Properties predicted by machine learning for known or invented materials (not first-principles results)

crystal & symmetry & method & energy of formation [eV per atom] \\
\hline
monoclinic Rb₂NbCl₄F₂ & C2/m, No. 12 & ML-r2SCAN+rVV10 & -2.5 \\